ML estimates for materials that may not exist:

| Formula | Symmetry | Case | Method | Remark | Transition level above valence band (0/-1) [eV] |
|---|---|---|---|---|---|
| K₂ZrGe₃O₉ | P6₃/m, no. 176 | Ga replacing Ge | ML-r2SCAN with HSE06 band edges | further charges may be stable | 1.74 |